Machine-learning estimates, not calculations

At the ML-predicted DFT-HSE06 level, the V(O)-Zr(Zn) complex in zinc(II) oxide (ZnO) shows an association energy ((Zr(Zn)–V(O))^4+ from Zr(Zn)^2+ + V(O)^2+, positive means attraction) of -1.85 eV.